According to ML-r2SCAN+rVV10 with HSE06 band edges, TiAl(101) in contact with BaWO$_{4}$(101) has an electron barrier of 1.33 eV. At the ML-DFT-r2SCAN level, amorphous 51.2SiO$_{2}$–22Nb$_{2}$O$_{5}$–26.8TiO$_{2}$ (mol%) (remark: a learned potential made the glass) shows a static dielectric constant of 11.3. According to ML-DFT-r2SCAN, Sc$_{3}$Pd$_{2}$Al$_{3}$Si (scandium palladium aluminum silicide) (space group P$\bar{6}$2m, no. 189) has a predicted band gap of 0.00 eV. According to ML-r2SCAN+rVV10, amorphous B54Ba28Ge18 oxide (remark: a learned potential made the glass) has a density of 3.82 g/cm³.